Surrogate-model predictions

Q: What does ML-estimated r2SCAN give for Cr atom at an interstitial site [+1] in Si (diamond-cubic)?
A: The energy barrier for diffusion (excluding formation) is 0.73 eV.

Q: What does ML-predicted HSE06 give for the nearest-neighbour configuration of a single Bi atom replacing Si and one Mg atom in place of a host Si atom in 4H-SiC?
A: The Fermi-level-dependent binding energy at mid-gap is 1.01 eV.

Q: What does surrogate HSE06 give for Ta_Zr–V_Zr pair, q = -3 in ZrO2 (P42/nmc) (tetragonal)?
A: The migration energy is 3.52 eV.

Task: estimate the estimated HSE06 result for Cl on the N sublattice with an interstitial Ni atom as its nearest neighbour in hexagonal GaN.
Answer: binding energy (positive if they attract) (Fermi level at mid-gap) -0.19 eV

Q: What does ML-estimated HSE06 give for a complex of Lu substituting for Hf and an extra, interstitial O atom in monoclinic HfO2 (P21/c) (remark: shallow levels aren't counted)?
A: The energy of the 0/-1 transition above the valence band top is 1.22 eV.

Q: What does ML-estimated HSE06 give for a single Si atom replacing B next to an extra F atom between lattice sites in h-BN (P63/mmc) (remark: shallow levels aren't counted)?
A: The 0/-2 ionization level above the VBM is 4.78 eV.

Task: estimate the ML-estimated HSE06 result for the Hf-on-Si substitution directly beside one Cl atom in an interstitial position in zircon (ZrSiO4).
Answer: charge-neutral pair binding energy 0.5 eV

Task: estimate the ML-estimated HSE06 result for the nearest-neighbour pair of a single Na interstitial and Zr substituting for Ga in ZB GaAs.
Answer: neutral complex dissociation energy 0.02 eV